Surrogate-model predictions.

We ran ML-r2SCAN+rVV10 on AgPb4O4Cl (space group P4/n) and found that its ab-plane effective electron mass is 0.64 m₀.